Neural-network predictions for possibly hypothetical materials.

Ca3SiO in Pnma, La on Ca's site
functional: ML-r2SCAN with HSE06 band edges
remark: further charges may be stable
donor level (+/0) above Ev: 0.6 eV

Cs₄K₄AgO₅P₉F in P1, No. 1
functional: ML-r2SCAN+rVV10
B0: 16 GPa

cubic silver bromide (111)/cubic rubidium auride (110) heterojunction
functional: ML-r2SCAN+rVV10 with HSE06 band edges
valence-band offset (AgBr minus RbAu): -1.5 eV

Ba2Si3O8 in P21/c, K on Ba's site
functional: ML-HSE06
remark: further charges may be stable
acceptor level (0/-) above Ev: 0.9 eV

Mn₃GeS₇(011) in P1, No. 1
functional: ML-r2SCAN
valence band maximum below the vacuum level: 5.9 eV

Sc₇IrGa₂₄N₃₂ in P1, No. 1
functional: ML-r2SCAN
ε∞ (r2SCAN): 6.5

SnPd₃Fe₃ in I4/mmm, No. 139
functional: ML-r2SCAN+rVV10
ΔEf: -0.2 eV atom⁻¹

Hf2Zn2CrRuN2 in F-43m
functional: ML-r2SCAN
ΔEf: -0.8 eV atom⁻¹